Estimated by a model fitted to DFT

Q: What does surrogate r2SCAN+rVV10 give for the body-centered cubic Mo(111)/CsCl-type TbMg(100) interface?
A: The work of separation is 3.3 J/m².

Q: What does surrogate r2SCAN+rVV10 give for the β-Ta2N(11-2-1)/rhombohedral LaAlO3(0001) interface (remark: this method failed a lab check: work of separation)?
A: The work of separation is 1.4 J/m².

Task: estimate the surrogate r2SCAN+rVV10 result for the ε-Ni3N(0001)/hexagonal NbAu2(10-10) interface.
Answer: work of separation 4.8 J/m²

Q: What does surrogate r2SCAN+rVV10 give for the hexagonal WC(10-10)/body-centered cubic W(110) interface?
A: The work of separation is 6 J/m².

Q: What does surrogate r2SCAN+rVV10 give for the Al3Sc(111)/CoSi2(111) interface (remark: this method has passed no lab check, and failed one on pairs that react)?
A: The work of separation is 2.7 J/m².

Q: What does surrogate r2SCAN+rVV10 give for the NiAs-type RhTe(10-10)/cubic CaSe(100) interface (remark: this method failed a lab check: work of separation)?
A: The work of separation is 0.3 J/m².

Task: estimate the surrogate r2SCAN+rVV10 result for the hexagonal MoP(0001)/layered perovskite Ca3Ti2O7(110) interface (remark: this method failed a lab check: work of separation).
Answer: work of separation 1.7 J/m²

Q: What does surrogate r2SCAN+rVV10 give for the hexagonal Sr(10-11)/cubic AlAs(110) interface (remark: this method failed a lab check: work of separation)?
A: The work of separation is 1.3 J/m².

Q: What does surrogate r2SCAN+rVV10 give for the cubic HfN(100)/CrB-type NiB(010) interface?
A: The work of separation is 2.5 J/m².

Task: estimate the surrogate r2SCAN+rVV10 result for the cubic CdS(110)/monoclinic Li3TaO4(001) interface.
Answer: work of separation 0.6 J/m²

Q: What does surrogate r2SCAN+rVV10 give for the cubic GaN(111)A/SiC(111)B (F-43m) interface?
A: The work of separation is 7.5 J/m².

Q: What does surrogate r2SCAN+rVV10 give for the hexagonal TaSi2(10-10)/cubic LaZn(111) interface?
A: The work of separation is 2.9 J/m².

Q: What does surrogate r2SCAN+rVV10 give for the B32 LiGa(111)/cubic ZrO2(111) interface (remark: this method failed a lab check: work of separation)?
A: The work of separation is 0.8 J/m².

Q: What does surrogate r2SCAN+rVV10 give for the tetragonal BaTe2(112)/tetragonal Ag2BaGeS4(001) interface?
A: The work of separation is 0.6 J/m².

Q: What does surrogate r2SCAN+rVV10 give for P63/mmc MoTe2(0001) on Pm-3m RbCaF3(100)?
A: The work of separation is 0.2 J/m².

Task: estimate the surrogate r2SCAN+rVV10 result for the AlB2-type ThNi2(0001)/B2 LiTl(100) interface.
Answer: work of separation 2.3 J/m²

Q: What does surrogate r2SCAN+rVV10 give for the hexagonal Mg(0001)/hexagonal NdGa2(0001) interface?
A: The work of separation is 1.7 J/m².

Task: estimate the surrogate r2SCAN+rVV10 result for P21/c Co2Al9(101) on R-3m RbDyO2(0001) (remark: this method failed a lab check: work of separation).
Answer: work of separation 0.4 J/m²

Q: What does surrogate r2SCAN+rVV10 give for the trigonal La2O3(0001)/cubic AgBr(110) interface?
A: The work of separation is 0.8 J/m².

Task: estimate the surrogate r2SCAN+rVV10 result for Zn(0001) on Ti5Si3(10−10) (Mn5Si3 structure) (remark: this method has passed no lab check, and failed one on pairs that react).
Answer: work of separation 2.1 J/m²

Q: What does surrogate r2SCAN+rVV10 give for the body-centered cubic Nb(110)/yellow TlI(111) interface (remark: this method failed a lab check: work of separation)?
A: The work of separation is 1.2 J/m².

Q: What does surrogate r2SCAN+rVV10 give for the L12 ScRh3(110)/orthorhombic Ti3B4(001) interface?
A: The work of separation is 5.1 J/m².

Q: What does surrogate r2SCAN+rVV10 give for Im-3m Fe(110) on Pm-3m YPt3(110)?
A: The work of separation is 4.5 J/m².

Task: estimate the surrogate r2SCAN+rVV10 result for the α-Tl(10-10)/orthorhombic Ti6Ge5(110) interface.
Answer: work of separation 1.5 J/m²

Q: What does surrogate r2SCAN+rVV10 give for the B2 PrCd(111)/cubic V3Ge(100) interface?
A: The work of separation is 2.7 J/m².

Task: estimate the surrogate r2SCAN+rVV10 result for the Pt(001)/TiN(110) interface (remark: this method has passed no lab check, and failed one on pairs that react).
Answer: work of separation 3.8 J/m²

Task: estimate the surrogate r2SCAN+rVV10 result for the cubic TaN(100)/rhombohedral Bi2Te3(0001) interface (remark: this method failed a lab check: work of separation).
Answer: work of separation 0.9 J/m²

Task: estimate the surrogate r2SCAN+rVV10 result for the cubic Ba2MgWO6(111)/cubic ZnSe(110) interface.
Answer: work of separation 0.5 J/m²

Task: estimate the surrogate r2SCAN+rVV10 result for the B2 YbIn(100)/tetragonal TaO2(110) interface.
Answer: work of separation 2.1 J/m²

Q: What does surrogate r2SCAN+rVV10 give for the orthorhombic PdGe(101)/cubic YZn(100) interface?
A: The work of separation is 3.1 J/m².

Task: estimate the surrogate r2SCAN+rVV10 result for Fd-3m MgAl2O4(100) on P-4m2 Ga2AsP(001) [zincblende (100)].
Answer: work of separation 2 J/m²

Task: estimate the surrogate r2SCAN+rVV10 result for the CsCl-type HoRh(110)/NaCl-type KI(110) interface (remark: this method failed a lab check: work of separation).
Answer: work of separation 0.7 J/m²